| crystal | space group | case | theory | surface energy γ [J/m^2] |
|---|---|---|---|---|
| TlAgGaI3 | P21/m | (11-1) surface | ML-r2SCAN+rVV10 | 0.2 |
| MgAl2P4I8 | P-3m1 | (0001) surface | ML-r2SCAN+rVV10 | 0.1 |
| NdIrSi | P213 | (110) surface | ML-r²SCAN | 1.5 |
| VAl3B8 | P6/mmm | (11-22) surface | ML-r²SCAN | 1.9 |
| (3 0 1)-oriented cubic Nb<sub>4</sub>CeNa<sub>3</sub>O<sub>12</sub> surface | #204 | - | ML-r²SCAN | 1.3 |
| (1 1 0)-oriented tetragonal CrMgO<sub>4</sub> surface | #82 | - | ML-r²SCAN | 0.4 |
| (1 0 2)-oriented monoclinic In<sub>2</sub>Tl<sub>2</sub>IrPd<sub>3</sub>Ba<sub>2</sub> surface | #6 | - | ML-r²SCAN | 0.7 |
| CdGa25P25S | R3 | (0001) surface | ML-r²SCAN | 1.0 |
| (0001)-oriented rhombohedral CrCoO<sub>3</sub> surface | #148 | - | ML-r²SCAN | 1.7 |
| (0 1 0)-oriented orthorhombic In<sub>2</sub>Au<sub>3</sub>Ba surface | #63 | - | ML-r²SCAN | 0.6 |
| (11-21)-oriented hexagonal Cd<sub>3</sub>Pt<sub>2</sub>La surface | #191 | - | ML-PBEsol | 1.0 |
| Cs3Ag3Sb2 | R-3m | (0001) surface | ML-r2SCAN+rVV10 | 0.3 |
| (11-20)-oriented rhombohedral CuCaSrSi surface | #160 | - | ML-r2SCAN+rVV10 | 0.8 |
| (2 1 1)-oriented tetragonal C<sub>4</sub>H<sub>8</sub>Br<sub>4</sub>Si surface | #114 | - | ML-r²SCAN | 0.0 |
| (1 0 0)-oriented tetragonal SrSiAs<sub>2</sub> surface | #122 | - | ML-r2SCAN+rVV10 | 0.8 |
| (0001)-oriented hexagonal GaTl<sub>3</sub>O<sub>3</sub> surface | #176 | - | ML-r²SCAN | 0.1 |
| (1 1 6)-oriented tetragonal La<sub>4</sub>Sr<sub>3</sub>O<sub>3</sub> surface | #139 | - | ML-r2SCAN+rVV10 | 0.7 |
| (1 0 -1)-oriented monoclinic Cs<sub>2</sub>AsH<sub>7</sub> surface | #15 | - | ML-r²SCAN | 0.1 |
| (1 0 0)-oriented orthorhombic LaFeO<sub>3</sub> surface | #51 | - | ML-r2SCAN+U+rVV10 | 1.4 |
| PtZnIn3Bi4 | R3m | (10-11) surface | ML-r2SCAN+rVV10 | 0.6 |
| (1 0 0)-oriented tetragonal Cd<sub>2</sub>AuCo<sub>3</sub>Y<sub>2</sub> surface | #115 | - | ML-r2SCAN+rVV10 | 1.4 |
| (1 1 1)-oriented orthorhombic HgLu<sub>2</sub>S<sub>4</sub> surface | #62 | - | ML-r²SCAN | 0.7 |
| (0001)-oriented rhombohedral Be<sub>2</sub>Rb<sub>3</sub>F<sub>8</sub> surface | #166 | - | ML-r²SCAN | 0.2 |
| (5 1 -2)-oriented monoclinic AlHgCuTe<sub>3</sub> surface | #8 | - | ML-r²SCAN | 0.3 |
| CuGeAsTe | Pca21 | (001) surface | ML-r2SCAN+rVV10 | 0.5 |
| (1 0 -1)-oriented monoclinic Na<sub>2</sub>B<sub>2</sub>S<sub>7</sub> surface | #15 | - | ML-r²SCAN | 0.2 |
| GeS2O6 | Pnma | (201) surface | ML-PBEsol | 0.3 |
| (0 6 1)-oriented orthorhombic Bi<sub>4</sub>Ni<sub>2</sub>Be surface | #63 | - | ML-r2SCAN+rVV10 | 0.5 |
| (01-11)-oriented trigonal CdCuNaS<sub>2</sub> surface | #156 | - | ML-r²SCAN | 0.3 |
| (2 2 -1)-oriented monoclinic Nb<sub>2</sub>AgSe<sub>2</sub>S<sub>4</sub> surface | #12 | - | ML-r2SCAN+rVV10 | 0.3 |
| (0001)-oriented trigonal Sb<sub>3</sub>GeSe<sub>2</sub> surface | #156 | - | ML-r²SCAN | 0.1 |
| (1 1 -1)-oriented monoclinic Be<sub>3</sub>CuPt<sub>2</sub> surface | #12 | - | ML-r²SCAN | 1.8 |